{"formula": "Ag2O8Pb2S4W3", "sg": "Aea2, No. 41", "xc": "ML-DFT (r2SCAN)", "hole mass [m_0]": 1.2}
{"formula": "C6H11FO3S", "sg": "C2, No. 5", "xc": "ML-r2SCAN+rVV10", "hole mass [m_0]": 9}
{"formula": "C8H9ClN2O4", "sg": "P-1, No. 2", "xc": "ML-r2SCAN+rVV10", "hole mass [m_0]": 9}
{"formula": "BrF5H12N2S17", "sg": "P1, No. 1", "xc": "ML-r2SCAN+rVV10", "hole mass [m_0]": 9}
{"formula": "Cl2I4In6Sn3", "sg": "R-3, No. 148", "xc": "ML-r2SCAN+rVV10", "hole mass [m_0]": 0.5}
{"formula": "Bi2CaO6Pt", "sg": "P2_1/c, No. 14", "xc": "ML-DFT (r2SCAN)", "hole mass [m_0]": 2.1}
{"formula": "Dy2MnCo8O16", "sg": "P21/c", "xc": "ML-DFT (r2SCAN)", "hole mass [m_0]": 9}
{"formula": "Mg2O4S2", "sg": "P2_12_12_1, No. 19", "xc": "ML-r2SCAN+rVV10", "hole mass [m_0]": 3.2}